Estimated by a model fitted to DFT

Crystal & Space group & System & Method & Remark & Result \\
\hline
monoclinic HfO2 & - & nearest-neighbour pair of Ta occupying one Hf site and a single Re atom replacing Hf & ML-predicted HSE06 & - & binding energy evaluated at mid-gap -0.14 eV \\
InGaZnO4 & P2/m & Ge_Ga-V_O complex, an ordered alloy & surrogate HSE06 & - & binding energy in the neutral charge state 0.27 eV \\
wurtzite AlN & - & Cl in place of one N atom paired with Sr at an Al site & estimated HSE06 & - & binding energy of the neutral pair 4.68 eV \\
SiC & P63mc & S migration by the vacancy mechanism, 4H, on Si's site, paired with a vacancy of Si, charge 0 & ML-predicted HSE06 & - & migration energy 6.21 eV \\
zinc-blende SiGe & - & complex of substitutional B on the Si sublattice and a C atom at an interstitial site, an ordered alloy & ML-HSE06 & shallow levels aren't counted & CBM-referenced depth of ε(0/-1) 0.43 eV \\
alpha-SnO & P4/nmm & one W atom in place of a host Sn atom next to the Cr_i defect & ML-predicted HSE06 & - & binding energy (positive if they attract) (Fermi level at mid-gap) 0.18 eV \\
HfZrO4 & Pc & C_O-Li_i pair, an ordered alloy & ML-predicted HSE06 & shallow levels aren't counted & +3/+1 level, VBM-referenced 2.81 eV \\
A-type La2O3 & - & 1NN complex of S at a site normally held by O with one Mn atom in place of a host La atom & ML-predicted HSE06 & shallow levels aren't counted & E(+8/+7) − E_VBM 0.5 eV \\
bixbyite In2O3 & Ia-3 & complex of Be substituting for In and a F atom at an interstitial site & estimated HSE06 & - & neutral complex dissociation energy 0.97 eV \\
α-Al2O3 & - & Fe on Al's site next to Zn on Al's site & ML-HSE06 & shallow levels aren't counted & E_C − ε(-2/-3) 0.18 eV \\
hexagonal GaN & - & substitutional Mg on the Ga site directly beside Se at a site normally held by N & ML-predicted HSE06 & - & binding energy of the neutral pair 3.69 eV \\
HfSiO4 & I41/amd & Na on the Si sublattice with the V_Hf defect as its nearest neighbour & ML-estimated HSE06 & - & energy released by the reaction Na_Si(-1) + v_Hf(-2) → Na_Si–v_Hf(-3) 2.28 eV \\
wurtzite zinc(II) oxide & - & substitutional Ga on the Zn site adjacent to the vanadium interstitial & surrogate HSE06 & - & pairing energy for E$_F$ = E$_v$ + E$_g$/2 (energy released on pairing) -1.06 eV \\
diamond cubic Si & Fd-3m & nearest-neighbour pair of Se at a site normally held by Si and a single Li interstitial & surrogate HSE06 & - & complex binding energy with E_F at the conduction band's bottom 0.54 eV \\
2H-WS2 & - & Mo-on-W substitution and the Si_S substitutional defect side by side & ML-HSE06 & shallow levels aren't counted & -1/-2 level, VBM-referenced 1.38 eV \\
low quartz (silicon(IV) oxide) & - & interstitial vanadium paired with fluorine on the oxygen site & ML-HSE06 & shallow levels aren't counted & trap level E_t − E_v (3+/2+) 2.36 eV \\
β-Ga2O3 & - & Na at a site normally held by Ga directly beside a single C interstitial & ML-predicted HSE06 & - & binding energy with the Fermi level at the host's own trapped hole's level 1.19 eV \\
diamond-cubic Ge & - & vacancy-mediated vanadium diffusion on the germanium sublattice, neutral charge state & estimated DFT-r2SCAN & - & migration barrier 1.05 eV \\
rutile GeO2 & - & substitutional titanium on the germanium sublattice next to a Cr_i interstitial & estimated HSE06 & - & complex binding energy, Ti_Ge(0) + Cr_i(+2) → Ti_Ge–Cr_i(+2) 0.24 eV \\
zinc-blende GaP & - & complex of Nb at a Ga site and Y at a Ga site & ML-HSE06 & - & stabilization energy of the pair in Nb_Ga(0) + Y_Ga(0) → Nb_Ga–Y_Ga(0) 0.14 eV \\
cubic Y2O3 & Ia-3 & C substituting for Y and S substituting for O side by side & ML-HSE06 & shallow levels aren't counted & +3/+1 thermodynamic level (from VBM) 1.75 eV \\
CdTe & F-43m & interstitial He atoms with charge 0, zinc-blende & estimated HSE06 & - & long-range migration barrier 0.55 eV \\
zinc-blende InP & F-43m & B on In's site next to Be on In's site & ML-estimated HSE06 & - & equilibrium binding energy at the conduction band's bottom -0.16 eV \\
diamond & - & single Ge atom replacing C adjacent to an interstitial Mn atom & ML-HSE06 & shallow levels aren't counted & +1/0 thermodynamic level (from VBM) 3.91 eV \\
fluorite-type CoSi2 & - & Pd_Si–V_Si pair & ML-predicted r2SCAN & - & migration enthalpy 1.81 eV \\
rhombohedral LaAlO3 & - & B-on-La substitution paired with C on the La sublattice at nearest-neighbour distance & ML-estimated HSE06 & shallow levels aren't counted & depth of the +5/+4 level below the CBM 5.25 eV \\
ZnTe & - & Te-site O with an adjacent Te vacancy with charge +1, zinc-blende & ML-r2SCAN & - & kinetic barrier to long-range diffusion 1.83 eV \\
tetragonal SrTiO3 & - & Ni on interstitial sites carrying total charge +3 & surrogate HSE06 & - & kinetic barrier to long-range diffusion 2.02 eV \\
CaF2 & Fm-3m & In substituting for Ca next to Mg substituting for Ca & ML-HSE06 & shallow levels aren't counted & depth of the +1/-1 level below the CBM 1.81 eV \\
zinc-blende AlAs & - & Be_Al-La_Al pair & surrogate HSE06 & shallow levels aren't counted & thermodynamic charge transition level (0/-1) from the valence band 0.09 eV \\
h-BN & - & nearest-neighbor pair of an extra, interstitial F atom and a V_B vacancy & ML-predicted HSE06 & shallow levels aren't counted & +1/0 level relative to the VBM 0.83 eV \\
rutile TiO2 & - & Hf_Ti-Mn_Ti pair & ML-HSE06 & - & binding energy evaluated at mid-gap 0.03 eV \\